Machine-learning estimates, not calculations

We ran ML-r2SCAN on C(i)^+2 in ZnTe (space group F-43m) (zinc-blende) and found that its migration energy is 0.75 eV. We ran ML-HSE06 on one As atom in place of a host O atom paired with C substituting for O at nearest-neighbour distance in fluorite CeO2 and found that its stabilization energy of the pair in As_O(-1) + C_O(+4) → As_O–C_O(+3) is 2.33 eV. We ran estimated HSE06 on a nearest-neighbor pair of a Si atom occupying an O site and Mg on the Hf site in HfZrO4 (space group Pc) (an ordered alloy) and found that its equilibrium binding energy at the host's own trapped hole's level is 1.93 eV. We ran surrogate HSE06 on the Ba_Ga-Sc_Ga complex in β-Ga2O3 and found that its charge-conserving binding energy for Ba_Ga(0) + Sc_Ga(0) → Ba_Ga–Sc_Ga(0) is 0.18 eV.